Estimates from a network trained on simulations for materials that may not exist (not simulated directly)

orthorhombic IrSb$_{2}$ (Pnnm, no. 58), (101) face by ML-RPBE → RPBE-calculated hydrogen adsorption energy ΔE_H* -0.19 eV
tetragonal UBr4F (#87) by ML-r2SCAN+rVV10 → CBM effective mass 15.6 m0
amorphous W$_{81}$Al$_{11}$Ta$_{8}$ by ML-r2SCAN meta-GGA (remark: a learned potential made the glass) → density (d) 16.49 g/cm3
amorphous Si81W19 oxide by ML-r2SCAN+rVV10 (remark: a learned potential made the glass) → formation energy per atom -2.77 eV/atom
monoclinic As$_{3}$Ge$_{2}$Pd$_{4}$Se$_{3}$ (P2$_{1}$, no. 4), (001) face by an ML model of the study of adsorption in HSE06+D4 (starting from r2SCAN's structures) → ΔE$_{ads}$ of H (HSE06-D4) -0.16 eV
CuZnBeAlTe4 (Ibam), Ag on Zn's site by ML-HSE06 hybrid DFT (remark: further charges may be stable) → (0/-) defect level above the top of the valence band 0.07 eV
rhombohedral AsIn$_{2}$Li$_{3}$S$_{5}$ (R$\bar{3}$, no. 148) by ML-r2SCAN meta-GGA → ε$_{elec}$ from r2SCAN 6.68
In$_{0.75}$Al$_{0.25}$As$_{0.375}$Sb$_{0.625}$–In$_{0.875}$Al$_{0.125}$As$_{0.875}$Sb$_{0.125}$ heterointerface on a (001) InAs$_{0.3125}$Sb$_{0.6875}$ substrate by ML-HSE06 + spin-orbit coupling (remark: this method failed a lab check) → E$_{v}$(first layer) - E$_{v}$(second layer) 0.07 eV